Estimated by a model fitted to DFT

Within ML-estimated r2SCAN+rVV10, a film of AuSn (0001) on HoTe (100) is found to have a work of interfacial separation of 1.61 J/m².